Estimates, from a fitted model

Columns: ML-estimated band gap [eV]; ML-estimated shear modulus μ [GPa]; ML-estimated volume per atom [Å³ per atom]; ML-estimated volume modulus [GPa]; ML-estimated Debye temperature θ_D [kelvin]
RbSe2O6 3.77 13 16.5 24.0 229
Ag2Cr0.97Co0.03O4 1.67 15 14.0 54 227
KAg5(PS4)2 2.56 13 22 40.9 204
K2LiVCl6 2.65 11 24 21.9 230
Ta6CdSn3S10Se9 0.87 24 23 42.9 205
CsMg0.27W1.73O6 (cesium magnesium tungsten oxide) 3.50 37 15.5 70 283
EuCd1.9Zn0.1Sb2 (europium cadmium zinc antimonide) 0.49 21 29 41.4 183
Li5PSe4F2 2.82 15 17.4 31.7 260
TaAgS2O7 3.62 29 13.7 39.0 307
BaPrCoCuO5 1.26 63 13.0 108 380
Ba4Sb2S 0.96 18 38 31.9 174
PrSbSe2O 0.92 27 23 59 213
TbNi0.92Sb0.5As0.5 0.27 52 19.8 96 298
InGaAlAs3 (indium gallium aluminum arsenide) 1.49 37 24 70 306
Mg0.08Cd0.92GeAs2 0.74 28 25 67 248
K2IrO3 (potassium iridium oxide) 0.36 24 16.1 58 271
KInAs2O6 4.00 25 15.3 48.4 313
ZnCl2EuO7 3.69 18 14.6 38.4 270
Yb3ScO6 (ytterbium scandium oxide) 4.62 72 13.4 157 429
CaSnS3 1.77 28 22 57 303
Ag2B2S5 2.58 10 19.0 22.9 196
TlCS2 2.63 8 22 20.1 148
Ce4CsCu3O6Se3 1.81 41 18.0 79 286
In0.67Ga0.33N 1.46 72 14.0 146 448